crystal & space group & functional & atomic volume [Å³/atom] \\
\hline
Mg$_{4}$InGe$_{7}$Ir$_{7}$Ru & P1 & ML-r²SCAN & 16 \\
Ba3LaZn2Ag & I-42m & ML-r²SCAN & 36 \\